CuGaZrS3 in Cmcm, Ce on Zr's site, in the growth that favours it most / ML-r2SCAN with HSE06 band edges (remark: further charges may be stable) / formation energy for EF in the middle of the band gap: 1.01 eV